All values below are estimates from a machine-learned model of what the named method would give, not calculations or measurements. Some random noise has been added.

The ML-estimated r²SCAN number for the relaxed work of separation (cost per unit area of detaching the film, with the impurity on the more favourable face) of the NiAl(110)/TaB(111) junction incorporating an amount of B equivalent to 0.55 ML (remark: not checked against measurements) is 3.0 J/m^2.
At the ML-estimated r2SCAN+rVV10 level, the separation energy per unit area (after relaxation, impurity kept on the side that minimizes the energy) for the Ag(111)/Si2N2O(010) junction incorporating H at 12.8 atoms per nm² (remark: this method failed its lab check) is 0.3 J/m^2.
The table lists the ML-estimated r2SCAN+rVV10 work of adhesion (energy per area to part the interface into relaxed surfaces, leaving the impurity where the energy is lower) for an overlayer of Cu(111) on baddeleyite-structured HfO2(111) with 0.56 ML of H at the buried interface (remark: this method failed a lab check: a work of adhesion's change between two substrates) as 0.7 J/m^2.
Result for Ru(0001) on CdF2(111) with 2.3e14 S atoms per square centimetre between them (remark: this method failed a lab check: a work of adhesion's change between two substrates), ML-estimated r2SCAN+rVV10 level, film-substrate work of separation (including relaxation, with the impurity remaining on the surface where it is more stable): about 0.8 J/m^2.
Question: For Pb(111) on MgO(110) with B at 0.57 monolayer coverage trapped beneath the film (remark: this method failed a lab check: a work of adhesion's change between two substrates), what is the film-substrate work of separation (including relaxation, with the impurity remaining on the surface where it is more stable) in ML-estimated r2SCAN+rVV10? Answer: about 1.0 J/m^2.
